Approximate values from a learned model for materials that may not exist (not first-principles results).

ML-DFT-r2SCAN run on monoclinic C9In2Mg4Ta6V6(0 0 1) surface [C2/m] finished: r2SCAN-calculated hydrogen adsorption energy ΔE_H = -0.2 eV
ML-RPBE run on HfThZr2V8C11 [R3m], (0001) surface finished: adsorption energy of OH calculated with the RPBE functional = -1.5 eV
ML-RPBE run on Y3IrC4 [C2/m], (001) surface finished: RPBE-calculated oxygen adsorption energy ΔE_O* = -1.4 eV
ML-RPBE run on orthorhombic Ce3Pd4Sn4(1 1 4) surface [Immm] finished: RPBE-calculated sulfur adsorption energy ΔE_S* = -2.1 eV